Properties predicted by machine learning for materials that may not exist (not simulated directly):

Compound  Space group  Case  Theory  Remark  Result
tetragonal Sc₂Ga₈CoGe₄Au  I4/mmm  -  ML-DFT-r2SCAN  -  compression modulus 88 GPa
orthorhombic Ba₃SrAl₆Ag₄Pd₅  Imm2  -  ML-DFT-r2SCAN  -  compression modulus 59 GPa
Ge₁₀Sb₂₀Se₅₁S₁₉ glass  -  -  ML-r2SCAN+D3  a learned potential made the glass  estimated E_gap (excl. tail states) 1.6 eV
orthorhombic Cu₂ThSe₃  Cmcm  temperature: 300 K  ML-r2SCAN+rVV10  -  isotopically pure κph 1.2 W/mK
film of BiTi₈O₇(010) on cubic TaN(100), lattice match 2  -  -  ML-r2SCAN+rVV10  this method failed a lab check  work of separation 2.0 J m⁻²
71Nb₂O₅·29Al₂O₃ glass  -  -  ML-r2SCAN+rVV10  a learned potential made the glass  mass density 4.0 g/cm³
BaGeB5S9  Pnnm  -  ML-r2SCAN+rVV10  -  orientation-averaged linear expansion coefficient α(300 K) 11 ppm/K
P-3m1 Ac2O3(0001) on Pnma Ca3AsN(110)  -  -  ML-r2SCAN+rVV10 with HSE06 band edges  -  valence band offset ΔEv (positive if lower in the substrate) -3.4 eV